ML estimates for known or invented materials:

formula & space group & system & method & diffusion energy barrier [eV] \\
\hline
MgSnS3O12 & Cmm2, No. 35 & O diffusion via vacancies, ion charge: -2, path: the easiest & ML-HSE06 on a learned potential's paths & 0.8 \\